ML estimates for possibly hypothetical materials (not first-principles results)

With ML-r2SCAN with HSE06 band edges, we obtain for substitutional C on the P site (CP) in Hg2Ge2AsP3 [C2] (defect formation energy minimized over growth conditions) (remark: further charges may be stable) an energy of defect formation with the Fermi level at the gap centre of 2.65 eV.
With ML-r2SCAN with HSE06 band edges, we obtain for an Ir vacancy defect (VIr) in IrGeSe [P2_1/c] (defect formation energy minimized over growth conditions) (remark: further charges may be stable) an energy of defect formation with the Fermi level at the gap centre of 2.85 eV.
With ML-r2SCAN with HSE06 band edges, we obtain for a native Al interstitial (Al_i) in Al3InO6 [R-3] (defect formation energy minimized over growth conditions) (remark: further charges may be stable) an energy of defect formation with the Fermi level at the gap centre of 3.13 eV.
Calculations on a Li vacancy defect (VLi) in Li2ZnSiSe4 [Pmn2_1] (defect formation energy minimized over growth conditions) with ML-r2SCAN with HSE06 band edges (remark: further charges may be stable) yield an energy of defect formation with the Fermi level at the gap centre of 0.06 eV.
With ML-r2SCAN with HSE06 band edges, we obtain for substitutional Na on the Ca site (NaCa) in dicalcium stannide (Ca2Sn) [Pnma] (defect formation energy minimized over growth conditions) (remark: further charges may be stable) an energy of defect formation with the Fermi level at the gap centre of -0.03 eV.
Calculations on interstitial H in BaZrS3 [Pnma] (in the growth that favours it most) with ML-r2SCAN+rVV10 with HSE06 band edges (remark: further charges may be stable) yield an energy of defect formation with the Fermi level at the gap centre of 0.60 eV.
Calculations on a native Ca interstitial (Ca_i) in SCaO3 [I4/m] (defect formation energy minimized over growth conditions) with ML-r2SCAN with HSE06 band edges (remark: further charges may be stable) yield an energy of defect formation with the Fermi level at the gap centre of 4.88 eV.
Calculations on Zn on La's site in Sr2LaAlSe5 [Pbcn] (in the growth that favours it most) with ML-r2SCAN+rVV10 with HSE06 band edges (remark: further charges may be stable) yield an energy of defect formation with the Fermi level at the gap centre of 1.05 eV.
With ML-r2SCAN with HSE06 band edges, we obtain for substitutional P on the La site (PLa) in lanthanum copper oxyselenide (LaCuOSe) [P4/nmm] (defect formation energy minimized over growth conditions) (remark: further charges may be stable) an energy of defect formation with the Fermi level at the gap centre of 2.47 eV.
With an ML model of the study of a defect (r2SCAN, against HSE06's band edges, with one trapped carrier's self-interaction removed), we obtain for a Ge interstitial (Ge_i) in Ag2ZnIn2S5 [Cm] (remark: further charges may be stable) a defect formation energy for a midgap Fermi level, minimized over the allowed atomic chemical potentials of 1.99 eV.
Calculations on Mg on Sc's site in SrCuScSe3 [P21/m] (in the growth that favours it most) with ML-r2SCAN with HSE06 band edges (remark: further charges may be stable) yield an energy of defect formation with the Fermi level at the gap centre of -0.04 eV.
With an ML model of the study of a defect (r2SCAN+rVV10, against HSE06's band edges), we obtain for F on Te's site in Ag2CdSiTe4 [I-42m] (remark: further charges may be stable) a defect formation energy for a midgap Fermi level, minimized over the allowed atomic chemical potentials of 1.75 eV.